tetragonal LaZrO4 in I41/a, #88
functional: ML-r²SCAN+U
remark: without LO-TO splitting
highest-frequency Γ mode without LO–TO splitting: 728 1/cm

rhombohedral ordered CsHf0.5Ti1.5N3 in R3, #146
functional: ML-r2SCAN
remark: without LO-TO splitting
highest-frequency Γ mode without LO–TO splitting: 797 1/cm